Estimates, from a fitted model

For each compound: ML-estimated work function Φ [eV]; ML-estimated shear modulus G [GPa]; ML-estimated formation enthalpy [eV/atom]
CuHo2O4: 5.08 69 -3.04
SrPbS2: 4.03 30 -1.46
Zn1.2Sn0.8N2: 4.51 75 -0.15
AlSe: 5.36 18 -0.98
cubic Sn0.8Ge0.2C (F-43m): 4.87 100 0.43
RbMgC3O3N3: 4.53 20 -1.10
Zr0.29Ti0.71C0.91: 4.21 180 -1.00
KCuSe2S: 4.42 12 -0.55
cubic La0.39Ce0.61Ga6 (Pm-3m): 4.03 39 -0.38
HoB6: 4.65 80 -0.44
Li7Si2: 2.88 22 -0.25
Dy6Sr(SiSe7)2: 4.67 29 -1.71
Ni0.952Mg0.048O: 5.20 90 -1.32
TlBi0.1Sb0.9Te2: 4.75 19 -0.23
AgCuSeF: 5.27 13 -0.73
Ta2SiTe4: 4.44 28 -0.47